Machine-learning estimates (not calculations)

formula  symmetry  case  method  remark  result
ZrS2(0001) (P-3m1) covered by ZnSe(110) (F-43m)  -  -  ML-r²SCAN+rVV10 with HSE06 band edges  -  valence offset (film less substrate) 0.7 eV
CsPd4As2  P-4m2  -  ML-r2SCAN  -  energy of formation -0.4 eV/atom
Sc4Al4VInSnGe  Cmc2_1  -  ML-r2SCAN  -  estimated band gap 0.0 eV
amorphous Sn56Ga31In13 oxide  -  -  ML-r²SCAN+rVV10  a learned potential made the glass  formation energy -1.8 eV/atom
Cu2ZnSiSe3Te  Pc  (010) surface  ML-r2SCAN  -  ionization energy 5.1 eV
Ge/In0.6875Ga0.3125P heterostructure (substrate: In0.25Ga0.75As(110))  -  -  ML-HSE06 + spin-orbit coupling  this method failed a lab check  hole barrier from the first layer into the second 1.0 eV
a-SiO2/a-HfO2 (oxide layer: 50% Ge + 50% V)  -  -  ML-r2SCAN  a learned potential made the glass; this method failed a lab check; the HfO2 is largely crystalline  threshold shift -0.18 V
Tl in Au at 800 K  -  -  ML-r2SCAN  -  free energy of segregation to grain boundaries -0.4 eV
Pd impurity in Rh at T = 600 K  -  -  ML-r2SCAN  -  free energy of segregation to grain boundaries -0.2 eV
Ge6H8O6  P2_1  -  ML-r²SCAN+rVV10  -  mean electron mass 1.3 m_e
Ca6Y2Al4O15  P-1  -  ML-r2SCAN  -  mean electron mass 0.5 m_e
Ca5Zn2Bi6  Pbam  -  ML-r²SCAN+rVV10  -  estimated band gap 0.0 eV
Sc2Zn4Al3Si  P-4m2  -  ML-r2SCAN  -  bulk modulus 91 GPa
Sr3(InO3)As(21-30) surface  P6_3/mmc  from the bulk band edges  ML-r2SCAN  -  ionization energy 2.7 eV
Hf0.73Si0.27O0.88N0.75 glass  -  -  ML-r²SCAN with HSE06's shift  a learned potential made the glass; this method failed a lab check  estimated Tauc gap 3.6 eV
Sc0.64Si0.28La0.08O1.32N0.21 glass  -  -  ML-r2SCAN  a learned potential made the glass  estimated gap with tail states 3.4 eV